Machine-learning estimates, not calculations

wurtzite GaN [P63mc], S_N-Zr_Ga pair | estimated HSE06 | binding energy (Fermi level at the valence band's top) -0.73 eV
tetragonal ZrO2, substitutional Cl on the O sublattice diffusing with a O vacancy, q = +3 | estimated r2SCAN | migration barrier 1.37 eV